Machine-learning estimates, not calculations

[ML-r²SCAN+rVV10] tetragonal Pd₄S(100)/L10 NbIr(101) stack: work of separation = 4.34 J/m²
[ML-r²SCAN+rVV10] fcc Pd(100)/orthorhombic CaAg(111) stack: work of separation = 3.2 J/m²
[ML-r²SCAN+rVV10] hexagonal NbN(10-10)/trigonal GeO₂(10-10) stack (remark: this method failed a lab check: work of separation): work of separation = 1.9 J/m²
[ML-r²SCAN+rVV10] P6/mmm NbB2(0001) on R-3m NaTmS2(10-14) (remark: this method failed a lab check: work of separation): work of separation = 1.97 J/m²
[ML-r²SCAN+rVV10] cubic La(100)/cubic Cu₃Au(111) stack: work of separation = 2.58 J/m²
[ML-r²SCAN+rVV10] β-Mo₂N(101)/rhombohedral KLuS₂(10-14) stack (remark: this method failed a lab check: work of separation): work of separation = 1.24 J/m²
[ML-r²SCAN+rVV10] L12 VIr₃(100)/trigonal TiTe₂(0001) stack: work of separation = 2.1 J/m²
[ML-r²SCAN+rVV10] cubic Li₂S(110)/orthorhombic OsAs₂(010) stack: work of separation = 1.05 J/m²
[ML-r²SCAN+rVV10] trigonal CaMg₂N₂(0001)/hexagonal MoS₂(0001) stack: work of separation = 0.5 J/m²
[ML-r²SCAN+rVV10] rock-salt MgO(100)/β-YSF(0001) stack: work of separation = 0.7 J/m²
[ML-r²SCAN+rVV10] tetragonal CuInS₂(101)/cubic Ge(110) stack: work of separation = 1.24 J/m²
[ML-r²SCAN+rVV10] cubic AlSb(110)/orthorhombic PdSe₂(001) stack: work of separation = 0.26 J/m²